Values estimated by a neural network for materials that may not exist.

| compound | symmetry | theory | refractive index |
|---|---|---|---|
| Al2 Mg2 Se5 | C2, #5 | ML-hybrid DFT (HSE06) | 2.22 |
| Ag1 Al1 Te3 Zn1 | Cm, #8 | ML-r2SCAN and r2SCAN+rVV10 | 2.80 |
| Gd1 Sb1 Sr1 Te1 | Pc, #7 | ML-hybrid DFT (HSE06) | 3.08 |
| C$_3$H$_6$O$_2$ | P2$_1$/c, #14 | ML-hybrid DFT (HSE06) | 1.521 |
| Mn1 O3 Sc1 | P2$_1$/c, #14 | ML-r2SCAN+U and PBEsol+U | 2.66 |
| Zn3(AsO4)2 | R-3m | ML-hybrid DFT (HSE06) | 1.84 |
| Ge4Bi2Se8S3 | R-3 | ML-hybrid DFT (HSE06) | 2.68 |
| O12 P3 Ti1 W1 Zn1 | R3c, #161 | ML-r2SCAN+U and HSE06 | 1.95 |
| As6 Cd3 N8 O6 | P-3, #147 | ML-hybrid DFT (HSE06) | 2.04 |
| Ag2 S1 Te3 Y2 | Cm, #8 | ML-DFT (r2SCAN) | 3.05 |
| PtSiSeS2 | C2/m | ML-hybrid DFT (HSE06) | 2.52 |
| huntite-type samarium ferroborate | - | ML-r2SCAN and HSE06 | 1.97 |